Estimates, from a fitted model

For each compound: ML-estimated band gap energy [eV]; ML-estimated Young's modulus [gigapascals]; ML-estimated Debye temperature [K]; ML-estimated rigidity modulus [GPa]; ML-estimated formation enthalpy [eV/atom]
K₂PdSi₂ = 1.4 37 240 14.1 -0.28
CsYTiO₄ [No. 4] = 4.4 80 330 31.6 -3.29
Mg₀.₆₃Zn₀.₃₇O = 5.4 250 710 101 -2.63
Rb₂Ga₃AgSe₆ = 1.9 35 180 13.3 -0.93
RbHgBr₃ = 3.0 22 130 8.5 -1.19
Sr₀.₃Ca₀.₂₇₆Na₀.₀₂₄Pb₀.₄MoO₄ = 3.5 80 310 31.2 -2.28
FeHo3S6 = 1.3 80 280 32.8 -1.93
TiZnLu₂Te₆ = 0.29 49 180 19.4 -1.07
K9B2N5 = 2.2 29 260 11.2 -0.47
Sr3Nb2NiO9 = 3.3 200 470 77 -2.98
Ta₂Tl₃.₉₂O₀.₀₈S₁₁ = 1.7 25 140 9.8 -0.57
Li₀.₈₅Zn₀.₅Ge₁.₅Ga₀.₁₅N₃ = 3.5 210 620 86 -0.51
SrBaSiO₄ = 6.6 110 390 44.9 -3.40
Cd₂H₃Cl = 3.7 26 190 9.9 -0.23
EuCoO₃ = 1.3 220 440 85 -2.42
Sm₂Te₁.₂W₁.₈O₁₂ = 3.5 140 370 55 -2.49
AgTbS₂ = 2.2 66 230 25.2 -1.53
Yb₈As₂S₁₅ [No. 110] = 1.8 75 260 28.9 -1.76
TiSe₀.₂₄S₁.₇₆ = 0.44 68 320 28.3 -1.41
Ba₃Tb₂P₄Se₁₆ = 2.2 37 190 14.6 -1.17
Zn0.9Cd0.1Se = 2.5 71 260 26.6 -0.85
AgBi₀.₉Cl₆Cs₂Sb₀.₁ = 2.7 25 160 9.6 -1.51
CsI₀.₂Br₀.₈ = 6.5 20 140 8.1 -2.05
Zr₀.₉Al₀.₁O₂ [No. 136] = 5.5 250 610 94 -3.75
BaNi₄C₄Au₂ = 1.2 120 280 44.6 0.04
KBiSb2S6 = 1.5 34 190 13.9 -0.49
Bi0.9SSbTe2Y0.1 = 0.38 48 180 19.4 -0.26
EuAsS₃ = 1.6 52 240 20.6 -1.15
K₂Ga₂Bi₂O₇ = 3.4 57 260 22.0 -1.80
Sr₀.₂₅Eu₀.₇₅Mg₂As₂ = 1.1 80 300 35.7 -1.10
Mn₃Si₂Ag₂Se₈ = 2.5 45 200 17.1 -0.62
TlSbTeS [No. 166] = 0.56 39 160 15.3 -0.28